Estimated by a model fitted to DFT

| compound | symmetry | case | theory | remark | result |
|---|---|---|---|---|---|
| bixbyite In2O3 | - | Be in place of one In atom next to Be replacing an In atom | ML-predicted HSE06 | shallow levels aren't counted | location of ε(+2/+1) above the valence band edge 0.74 eV |
| argutite (GeO2) | - | complex of Zr occupying one Ge site and the Si-on-Ge substitution at nearest-neighbour separation | ML-HSE06 | - | binding energy when E_F lies at the valence band's top 0.08 eV |
| zinc-blende GaP | - | nearest-neighbor pair of K at a Ga site and an In_Ga substitution | ML-HSE06 | - | energy released by the reaction In_Ga(0) + K_Ga(0) → In_Ga–K_Ga(0) 0.12 eV |
| zinc-blende SiGe | F-43m | nearest-neighbor pair of tin replacing a germanium atom and lanthanum replacing a germanium atom, an ordered alloy | ML-estimated HSE06 | - | energy released by the reaction La_Ge(0) + Sn_Ge(0) → La_Ge–Sn_Ge(0) 0.13 eV |
| HfO2 | Pca21 | lanthanum at a hafnium site next to interstitial chromium | estimated HSE06 | shallow levels aren't counted | E(-3/-4) − E_VBM 6.01 eV |
| baddeleyite (ZrO2) | - | one Ba atom in place of a host Zr atom directly beside Y occupying one Zr site | surrogate HSE06 | - | binding energy (positive if they attract) (Ba_Zr(0) + Y_Zr(-1) → Ba_Zr–Y_Zr(-1)) 0.31 eV |
| 2H-MoS2 | P63/mmc | Si on the S site beside O on the S site | ML-predicted HSE06 | - | binding energy with pair and constituents neutral 0.19 eV |
| HfZrO4 | Pc | Ba_Hf substitution paired with lanthanum replacing a zirconium atom, an ordered alloy | surrogate HSE06 | shallow levels aren't counted | transition level for 0/-1 relative to the VBM 0.86 eV |
| cubic GaAs | - | substitutional B on the Ga site with a single Ni interstitial as its nearest neighbour | ML-HSE06 | shallow levels aren't counted | transition level above valence band (+1/0) 0.2 eV |
| crystalline InGaZnO4, with Ga and Zn ordered in rows | - | first-neighbour pair formed by substitutional Mg on the Zn site and La at a site normally held by In | ML-HSE06 | - | binding energy (positive if they attract) (La_In(0) + Mg_Zn(0) → La_In–Mg_Zn(0)) 0.01 eV |
| 4H-SiC | P63mc | As-on-Si substitution next to substitutional Sn on the Si site | ML-estimated HSE06 | - | pair binding energy (As_Si(+1) + Sn_Si(0) → As_Si–Sn_Si(+1)) -0.03 eV |
| rutile SnO2 | - | Ga-on-O substitution with Mg occupying one Sn site as its nearest neighbour | ML-predicted HSE06 | - | binding energy (positive if they attract) (Ga_O(+3) + Mg_Sn(-2) → Ga_O–Mg_Sn(+1)) 3.81 eV |